According to ML-r2SCAN meta-GGA, YNbSnWC<sub>2</sub> (space group No. 38) has a predicted energy gap of 0.0 eV.
According to ML-r2SCAN with HSE06's shift, melt-quenched amorphous Zr–Hf–O–N (27.7 at.% Zr, 10.3 at.% Hf, 34.1 at.% O and 27.9 at.% N) (remark: a learned potential made the glass; this method failed a lab check) has a predicted optical band gap (Tauc) of 3.1 eV.
At the ML-HSE06 hybrid DFT level, K<sub>2</sub>Sr<sub>2</sub>ZnSnTe<sub>7</sub> (space group No. 14) shows an optical dielectric constant of 6.7.
At the ML-r2SCAN with HSE06 band edges level, a Sr monovacancy in CsSr<sub>4</sub>YAs<sub>4</sub> (space group No. 11) (at the allowed chemical potentials that minimize its formation energy) (remark: further charges may be stable) shows an energy of defect formation with the Fermi level at the gap centre of 2.0 eV.
According to ML-r2SCAN+rVV10, I4/mmm WSi2(101) on Cmcm TlI(111) (remark: this method failed a lab check) has a work of separation of 0.7 J/m^2.
According to ML-r2SCAN+rVV10, Ru(0001)/Nb-terminated Nb<sub>2</sub>AlC(0001) (remark: this method failed a lab check) has a work of separation of 5.9 J/m^2.
At the ML-HSE06 + SOC level, ZnSe0.6875Te0.3125/Al0.3125Ga0.6875As0.875Sb0.125 on GaAs(001) (remark: this method failed a lab check) shows an electron barrier from ZnSe<sub>0.6875</sub>Te<sub>0.3125</sub> into Al<sub>0.3125</sub>Ga<sub>0.6875</sub>As<sub>0.875</sub>Sb<sub>0.125</sub> of 0.1 eV.
At the ML-r2SCAN meta-GGA level, Mg<sub>2</sub>Ge<sub>8</sub>IrRh (space group No. 25) shows a formation energy of -0.2 eV atom⁻¹.
At the ML-RPBE level, the (101) surface of TaPt2 (space group I4/mmm) shows a RPBE-calculated oxygen adsorption energy ΔE_O* of -0.8 eV.
According to ML-r2SCAN with HSE06 band edges, Mn on Pt's site in PtRhF6 (space group C2) (in the growth that favours it most) (remark: further charges may be stable) has an energy of defect formation with the Fermi level at the gap centre of 0.0 eV.
According to ML-r2SCAN meta-GGA, NiAu4Zn2 (space group I4/mmm) has a formation energy of -0.1 eV atom⁻¹.
According to ML-r2SCAN meta-GGA, K<sub>2</sub>Fe(SeO<sub>4</sub>)<sub>2</sub> (space group No. 166) has a m<sub>h</sub>* of 15 mₑ.